Learned estimates of DFT results for known or invented materials

Within ML-r²SCAN+rVV10, Ba5Ga6Bi9Ir5 (P4/mmm) is found to have a bulk modulus K of 62 GPa.
a-SiO2-La2O3-Al2O3 (molar ratio 66.7:22:11.3) was studied in an ML model of a learned potential, where its mass density equals 3.8 g/cc.
Within ML-r²SCAN with HSE06 band edges, a manganese substitutional on tin (Mn_Sn) in tetragonal Cu2MgSnS4 (I-42m) (remark: further charges may be stable) is found to have a (0/-1) level relative to the valence band maximum of 0.8 eV.
orthorhombic BaAgO2 (Cmmm) was studied in ML-r2SCAN, where its formation energy from the elements equals -1.6 eV atom⁻¹.
Within ML-r²SCAN+U, triclinic Li2Ni5MnO8 (P-1) is found to have a mh* of 2.3 m_e.
Ni55B30Fe10Cr5 amorphous alloy was studied in ML-r2SCAN (remark: a learned potential made the glass), where its mass density equals 7.8 g/cc.
La2TeCl2 (R-3m) was studied in ML-r²SCAN+rVV10, where its ωp equals 2.6 eV.
monoclinic (CSn2)2(TeSn3) (P21) was studied in ML-HSE06, where its estimated energy band gap equals 0.0 eV.
Within ML-r²SCAN+U, InZrSbO6 (P42nm) (at 300 K) is found to have an isotopically pure lattice thermal conductivity of 16 W/m·K.
Within ML-PBEsol, tetragonal Y5Pd2Au2 (I4mm) is found to have an estimated energy band gap of 0.0 eV.
a Zn2V2O7(021)/WS2(0001) heterostructure was studied in ML-r²SCAN+rVV10 with HSE06 band edges, where its valence-band offset (film minus the substrate) equals -3.1 eV.
LiF(001) (rock salt structure) with an Os(0001) overlayer was studied in ML-r²SCAN+rVV10 with HSE06 band edges, where its Schottky barrier to the conduction band equals 6.6 eV.